ML-HSE06 gives antisite nitrogen on the indium sublattice in orthorhombic In$_2$N$_3$Sc (space group Cmc2$_1$) (remark: further charges may be stable) a (+1/0) defect level above the top of the valence band of 1.34 eV. ML-HSE06 with spin-orbit coupling gives monoclinic Ag$_2$K$_2$MgO$_4$Zn (space group P2$_1$/m) an estimated band gap of 2.88 eV. ML-r2SCAN+rVV10 gives amorphous Si54Ca39Al7 oxynitride with 35% N (remark: a learned potential made the glass) a modulus of elasticity in tension of 105 GPa. ML-r2SCAN+rVV10 gives orthorhombic Ag$_6$Nb$_3$S$_8$Te$_4$V (space group Cmm2) (remark: without LO-TO splitting) a top zone-centre optical mode of 432 1/cm. ML-r²SCAN gives hydrogen in platinum at 500 K an intergranular segregation free energy of -0.15 eV. ML-r2SCAN+rVV10 gives monoclinic Ac$_2$CeCs$_2$S$_6$ (space group C2/m) a conduction-band effective mass of 43 mₑ. ML-r²SCAN predicts that the (10$\bar{3}$) surface plane of monoclinic C$_{10}$H$_{16}$O (space group P2$_1$) (from the bulk band edges) has an ionization potential (IP) of 5.47 eV. ML-r²SCAN predicts that the (310) surface of Pt12Ge5 (space group I4/m) has a surface formation energy of 1.24 J m⁻². ML-r²SCAN gives the neutral platinum vacancy in tetragonal Pt$_3$V (space group I4/mmm) (Pt-rich) a formation enthalpy of 1.72 eV. ML-HSE06 gives the (110) surface of Ag2GeS3 (space group Cmc21) (from the bulk band edges) an ionization potential (IP) of 6.30 eV. ML-r²SCAN gives crystalline Zr3TiN4 on amorphous ZrO2 with 2 O/nm² between them (remark: a learned potential made the glass; this method failed a lab check) a WF_eff of 3.72 eV. ML-r2SCAN+rVV10 predicts that the (010) surface plane of triclinic BeCl$_{12}$Np$_2$Zr$_4$ (space group P$\bar{1}$) has an ionization potential (IP) of 4.17 eV.